ML-r2SCAN predicts that Na6WP4 (space group P63mc) has a vib. free energy (600 K) of -144 meV per atom. ML-r²SCAN+rVV10 gives Ge(NH3)2Cl2 (space group Imma) a vib. free energy (600 K) of 92 meV per atom. ML-r²SCAN+rVV10 gives hexagonal SrIn₂P₂ (space group P6₃/mmc) a vib. free energy (600 K) of -161 meV per atom. ML-r²SCAN+rVV10 gives LiHgAlSe3 (space group Cm) a vib. free energy (600 K) of -171 meV per atom. ML-r²SCAN+rVV10 gives monoclinic CrTe₂ (space group C2/m) a vib. free energy (600 K) of -200 meV per atom. ML-r²SCAN+rVV10 predicts that cubic He (space group Fm-3m) has a vib. free energy (600 K) of -309 meV per atom. ML-r2SCAN predicts that monoclinic Y₂Sc₃Fe₈Si₂Se₂ (space group Cm) has a vib. free energy (600 K) of -127 meV per atom. ML-r2SCAN gives cubic CrPMn (space group P2₁3) a vib. free energy (600 K) of -96 meV per atom.